Machine-learning estimates, not calculations

Compound  Symmetry  Case  Functional  Migration barrier [eV]
Ga2O3  C2/m  Ta migration by the vacancy mechanism, β-phase, on Ga's site, paired with a vacancy of Ga, charge -3  ML-predicted DFT-HSE06  2.6
bulk 2H-tungsten diselenide  P6$_{3}$/mmc  Sb interstitial migration, 1+ charge state  ML-predicted DFT-r2SCAN  1.13
θ-aluminum oxide  C2/m  Cu interstitial migration, 2+ charge state  surrogate DFT-r2SCAN  0.32
LiTaO3  R3c  S migration by the vacancy mechanism, rhombohedral, on O's site, paired with a vacancy of O, charge 0  ML-predicted DFT-HSE06  3.65
orthorhombic nickel monosilicide  Pnma  H interstitial migration  ML-DFT-r2SCAN  0.45
zinc-blende cadmium telluride  F$\bar{4}$3m  Cr interstitial migration, 2+ charge state  surrogate DFT-r2SCAN  0.66
rutile titania  P4$_{2}$/mnm  Fe interstitial migration, 1+ charge state  ML-predicted DFT-r2SCAN  0.56
α-quartz germania  P3$_{1}$21  diffusion of the Te$_{O}$-V$_{O}$ complex, neutral charge state  surrogate DFT-r2SCAN  3.53